{"formula": "TbAlZn3", "sg": "Pm-3m", "xc": "ML-r2SCAN meta-GGA", "resistivity at 300 K [μΩ cm]": 18.0}